Sr₇Mg₄Cu₂₁O₃₂ [Fddd, orthorhombic], (110) surface, from the bulk band edges
functional: ML-r2SCAN meta-GGA
ionization energy: 4.60 eV